Estimates, from a fitted model

For each compound: ML-estimated static dielectric constant; ML-estimated modulus of rigidity [gigapascals]
GaLaTe3 is 19 18.8
HoMgO3 is 16 86
BrCl5 is 3.6 4.10
ErTiTaSe6 is 35 23.4
LaSbS4 (#15) is 15 19.8
BaK4Te2Se is 7.6 9.6
SrGeSe3 is 11 16.6
Co2Se3 is 19 44.6
LaRh0.62Mn0.38O3 is 19 54
Zr2CsBrCl8 is 7.9 7.0
La1.7Y0.3O3 is 19 49.6
NbNdSr2O6 is 31 63
PbFe2SrO6 is 30 69
Ga5Na3AsP5 is 16 28.1
CoAlNd2O6 is 18 104
Ba3NiP2O9 is 11 47.3